Approximate values from a learned model for materials that may not exist (not calculations):

ML-r²SCAN run on Ca₃CrO₆ (space group #36) finished: square of the maximum thickness-mode electromechanical coupling factor = 0.07 %
ML-r²SCAN run on KSb₃O₈ (space group #63) finished: electron polaron binding energy = 120 meV
ML-r²SCAN run on Sr₄Cu₆Bi₃As (space group #162) finished: N(EF) = 0.229 per eV per atom
ML-r²SCAN run on Ag₂Au₈Sb (space group #12) finished: Im ε_inter at ħω = 0.75 eV = 79